A fitted model's guesses for materials that may not exist (not simulated directly).

[ML-rev-vdW-DF2] trigonal Y₃Ti₂N₄ in No. 164: predicted VBM–CBM gap = 0.00 eV